Machine-learning estimates, not calculations

cubic ZnSe (111)B with a tetragonal Ga$_{2}$Te$_{5}$ (100) overlayer by ML-predicted r2SCAN+rVV10 -> work of separation 0.5 J/m²
P63mc CdSe(11-20) on P-1 HfZrO4(001) [baddeleyite (001)] by ML-predicted r2SCAN+rVV10 -> work of separation 0.8 J/m²
P63/mcm Mn5Ge3(10-10) on Fm-3m Ir2P(111) by ML-predicted r2SCAN+rVV10 -> work of separation 3.2 J/m²
orthorhombic Ca$_{2}$Sn (100) with a cubic TaN (100) overlayer by ML-predicted r2SCAN+rVV10 (remark: this method failed a lab check: work of separation) -> work of separation 1 J/m²
tetragonal NbAs (001) with a L12-ordered CuAu$_{3}$ (111) overlayer by ML-predicted r2SCAN+rVV10 -> work of separation 3.6 J/m²
Fm-3m HfO2(110) on R3m CsGeI3(11-20) by ML-predicted r2SCAN+rVV10 -> work of separation 0.3 J/m²
cubic PdCu$_{3}$ (100) with a monoclinic Pd$_{7}$Se$_{2}$ (10$\bar{1}$) overlayer by ML-predicted r2SCAN+rVV10 -> work of separation 3.2 J/m²
Pm-3n V3Si(100) on F-43m BAs(100) by ML-predicted r2SCAN+rVV10 (remark: this method failed a lab check: work of separation) -> work of separation 3.1 J/m²
NaCl-type TbN (100) with a monazite-type LaVO$_{4}$ (001) overlayer by ML-predicted r2SCAN+rVV10 -> work of separation 1.3 J/m²
I4/mmm K2UO4(001) on P-3m1 BaMg2As2(10-11) by ML-predicted r2SCAN+rVV10 -> work of separation 0.7 J/m²
monoclinic LuTaO$_{4}$ (010) with a cubic Ba$_{3}$SnO (111) overlayer by ML-predicted r2SCAN+rVV10 (remark: this method failed a lab check: work of separation) -> work of separation 1.1 J/m²
orthorhombic HfSi$_{2}$ (010) with a cubic Laves phase ZrW$_{2}$ (100) overlayer by ML-predicted r2SCAN+rVV10 -> work of separation 5.2 J/m²